BaSrC(210) surface [Pmm2]; ML-r2SCAN+D4; surface energy σ: 0.35 J/m2
IrCo2(001) surface [I4/mmm]; ML-r2SCAN meta-GGA; surface energy σ: 2.56 J/m2
MgK3SbSe(001) surface [P2_1/m]; ML-r2SCAN+rVV10; surface energy σ: 0.28 J/m2
Tb2Ni3B6(001) surface [Cmmm]; ML-r2SCAN meta-GGA; surface energy σ: 2.37 J/m2